Estimates, from a fitted model

For each compound: ML-estimated enthalpy of formation ΔH_f [eV/atom]; ML-estimated average atomic volume [Å³]; ML-estimated fusion temperature [kelvins]; ML-estimated highest Raman-active frequency [cm-1]; ML-estimated thermal conductivity κ [W/(m K)]
Ba-Zn compound BaZn₁₃ | -0.17, 16.9, 1000, 231, 30
InTe2Pd18 | -0.21, 15.6, 1400, 210, 18
Mn₂.₇₀₄₈GeRh₀.₂₃₅₂ | -0.19, 13.6, 1400, 286, 6.8
Eu-Al compound EuAl₃ | -0.35, 21, 1400, 301, 16
AsF₄ | -2.1, 15.1, 280, 771, 1.5
Hf-Al-Zn compound HfAl₁.₂Zn₁.₈ | -0.43, 16.5, 1500, 319, 43
Fe2NiO3 | -1.4, 9.9, 1800, 452, 6.7
MgV₂PdO₆ (magnesium vanadium palladium oxide) | -2.3, 12.1, 1600, 858, 3.9